Properties predicted by machine learning for materials that may not exist:

When Sr₂Mn₅Fe₂Sn₅O₂₄ (P1) is calculated with ML-r²SCAN+U+rVV10, the me* is 2.59 m₀.

When Ba2CuAl2F14 (Pc) is calculated with ML-r²SCAN+U, the me* is 17.5 m₀.

We ran ML-r²SCAN+U on SrAgMgF₆ (P2₁/c) and found that its me* is 19.8 m₀.

We ran ML-r2SCAN on Dy3Ta2NbO12 (Pm-3m) and found that its me* is 1.01 m₀.

When CaTaSbO₆ (P3̄1c) is calculated with ML-r2SCAN, the me* is 0.87 m₀.

We ran ML-r2SCAN on BiCu₂SbS₄ (Pmc2₁) and found that its me* is 0.48 m₀.

We ran ML-r²SCAN+U+rVV10 on Al₂TiI₂Br₆ (C2/m) and found that its me* is 19.3 m₀.

We ran ML-r2SCAN on Gd₃HfO₅N (Cmc2₁) and found that its me* is 1.13 m₀.